Estimates, from a fitted model

# ML-estimated electron work function [electron-volts]; ML-estimated bulk modulus [GPa]; ML-estimated formation enthalpy [eV/atom]; ML-estimated volume per atom [Å³]
Bi1.75Sb0.25Te2.4Se0.6 | 5.1 40 -0.19 32.4
NdTi6 | 3.7 80 -0.02 19.49
InSbTeSe2 | 5.2 33 -0.36 28.3
AsTe6ClF6 | 5.3 21 -1.2 23.9
Fm-3m Rb2SI6 | 4.9 14 -0.68 40.0
Sr2P | 2.7 37 -1.0 33.8
Ba2La | 2.5 13 -0.01 53.1
N3Re4Y2 | 4.0 250 -0.70 13.71
V2Se3 | 4.9 78 -0.9 18.57
Ag11Bi3P2O15 | 5.4 65 -1.0 14.87